Surrogate-model predictions for possibly hypothetical materials (not first-principles results):

We ran ML-r2SCAN on Mn2PdZn (Pnma, #62) and found that its theoretical density is 8.05 g/cm³.
When the (100) face of ZrSm2O5 (Pnma, #62) is calculated with ML-r2SCAN (remark: 4f levels left out), the estimated energy gap at the surface is 3.65 eV.
When MgSiWO6 (P-31c, #163) is calculated with ML-r2SCAN, the electron effective mass me* along the c direction is 4.5 m0.
When NiCd2S3O12 (Pmn2_1, #31) is calculated with ML-r2SCAN, the ΣI_IR is 11468 km/mol.